{"compound": "rhombohedral Ca4Ag3Si", "space_group": "R-3m, No. 166", "method": "ML-DFT (r2SCAN)", "imaginary dielectric function ε2 (interband only) at 5 eV": 3.97}